Surrogate-model predictions for known or invented materials (not simulated directly)

Hg3TeSe2 (space group Cc), Te-on-Hg antisite, in the growth that favours it most by ML-r²SCAN+rVV10 with HSE06 band edges (remark: further charges may be stable) => formation energy with the Fermi level at midgap 1.10 eV